Estimates, from a fitted model

# ML-estimated bulk modulus [GPa]; ML-estimated thermal conductivity [W/(m K)]; ML-estimated formation enthalpy [eV atom⁻¹]; ML-estimated modulus of rigidity [GPa]; ML-estimated hardness H [GPa]
ZnLaAl<sub>3</sub>O<sub>7</sub> 127 2.78 -3.29 53 9
LiSc<sub>0.99</sub>Cr<sub>0.01</sub>SiO<sub>4</sub> 129 5.1 -3.33 71 9
Ir<sub>0.86</sub>Sn<sub>0.14</sub>O<sub>2</sub> 288 47.4 -0.96 94 17
As1 Ba2 Br1 27.2 1.48 -1.83 16.2 1.6
SmGe0.3IrC1.7 170 7.9 -0.51 71 9
Sc<sub>2</sub>Se<sub>3</sub> (I4<sub>1</sub>/amd) 57 2.81 -1.89 32.7 3.2
FeBrO 32.6 6.9 -1.25 18.7 3.2
KV<sub>0.8</sub>Co<sub>0.2</sub>O<sub>2</sub> 70 3.03 -2.25 30.6 5.3
Au2Fe 152 34.8 0.03 41.0 2.0
Al<sub>4</sub>Si<sub>3</sub> 81 8.2 -0.04 44.4 5.0
AgNbCu (Fm-3m) 149 37.6 0.07 58 3.1
Ba<sub>5</sub>SiS<sub>7</sub> 42.7 0.94 -2.12 21.4 2.7
TiZnSb 83 13.3 -0.42 51 4.3
Ti<sub>6</sub>Pt<sub>7</sub>Cl<sub>16</sub> 32.7 1.42 -1.33 15.3 1.9
Sc<sub>3</sub>MgN 99 4.87 -0.97 66 7.2
Zr<sub>2</sub>S<sub>3</sub> 83 14.1 -1.83 46.0 4.8
Gd<sub>4</sub>W<sub>3</sub>O<sub>4</sub> 147 5.3 -1.94 73 8
Y<sub>2</sub>Ga<sub>13</sub>Pd<sub>2</sub>Rh 96 21.2 -0.55 41.6 4.2
Ag<sub>2</sub>Ce(AsO<sub>4</sub>)<sub>2</sub> 72 1.44 -1.70 23.2 3.6
La6O8S3Os 113 2.51 -3.13 48.8 6.2
Ni<sub>7</sub>Bi<sub>2</sub>H<sub>9</sub>N<sub>2</sub> 79 16.8 -0.07 34.2 3.2
Na<sub>2</sub>CaSb<sub>2</sub>O<sub>7</sub> 97 2.76 -2.12 53 3.9
Ta6AlPdC4 247 14.3 -0.58 112 8
ZrCoAs 166 7.8 -0.93 93 7.3
Pd<sub>5</sub>Sn 167 37.5 -0.36 49.2 3.2
NiB<sub>2</sub>PbO<sub>6</sub> 155 6.7 -1.90 72 7.4
As2Ir2Se7 50 3.70 -0.34 30.0 2.7
Ir0.3Rh0.7 295 143 0.00 176 1.3
Au<sub>2.35</sub>Cu<sub>0.65</sub>Ge<sub>0.9</sub> 128 26.1 -0.02 24.0 2.8
FeB0.96Sb0.04O3 181 14.3 -2.17 86 10
Cs4Au6Se9 16.0 0.55 -0.52 7.5 0.9
YPbO3 123 2.33 -2.52 52 6.8